{"compound": "a-Si–Sb–Te–S (14 at.% Si, 7 at.% Sb, 9 at.% Te and 70 at.% S)", "method": "ML-r2SCAN+D3", "remark": "a learned potential made the glass", "estimated band gap (tail states excluded) [eV]": 1.80}
{"compound": "amorphous Si65Y18Ta17 oxynitride with 5% N", "method": "ML-r2SCAN meta-GGA", "remark": "a learned potential made the glass", "estimated bandgap energy with band tails included [eV]": 3.64}
{"compound": "a-Al-La-Si-O-N (cation ratio Al:La:Si = 42:36:22, N/(N+O) = 0.37)", "method": "ML-HSE06 hybrid DFT", "remark": "a learned potential made the glass", "estimated bandgap energy with band tails included [eV]": 3.84}
{"compound": "a-Ge–As–S (28 at.% Ge, 24 at.% As and 48 at.% S)", "method": "ML-HSE06 hybrid DFT", "remark": "a learned potential made the glass", "estimated band gap (tail states excluded) [eV]": 2.29}
{"compound": "a-MgTaYOx (Mg:Ta:Y = 47:29:24)", "method": "ML-r2SCAN meta-GGA", "remark": "a learned potential made the glass", "estimated bandgap energy with band tails included [eV]": 4.00}
{"compound": "amorphous As67Si6Te27", "method": "ML-r2SCAN+D3", "remark": "a learned potential made the glass", "estimated band gap (tail states excluded) [eV]": 1.16}
{"compound": "a-As–Te–S (28 at.% As, 61 at.% Te and 11 at.% S)", "method": "ML-r2SCAN+D3", "remark": "a learned potential made the glass", "estimated band gap (tail states excluded) [eV]": 1.03}
{"compound": "a-Si-Al-O-N (cation ratio Si:Al = 57:43, N/(N+O) = 0.27)", "method": "ML-r2SCAN meta-GGA", "remark": "a learned potential made the glass", "estimated bandgap energy with band tails included [eV]": 3.66}
{"compound": "a-AlLaSiOx (Al:La:Si = 46:29:25)", "method": "ML-r2SCAN meta-GGA", "remark": "a learned potential made the glass", "estimated bandgap energy with band tails included [eV]": 4.31}
{"compound": "a-SrSiAlOx (Sr:Si:Al = 40:32:28)", "method": "ML-HSE06 hybrid DFT", "remark": "a learned potential made the glass", "estimated bandgap energy with band tails included [eV]": 5.20}
{"compound": "a-Ge–Si–Te–Se (10 at.% Ge, 6 at.% Si, 75 at.% Te and 9 at.% Se)", "method": "ML-r2SCAN+D3", "remark": "a learned potential made the glass", "estimated band gap (tail states excluded) [eV]": 1.03}
{"compound": "a-Si-Sc-Mg-O-N (cation ratio Si:Sc:Mg = 43:31:26, N/(N+O) = 0.17)", "method": "ML-r2SCAN meta-GGA", "remark": "a learned potential made the glass", "estimated bandgap energy with band tails included [eV]": 3.40}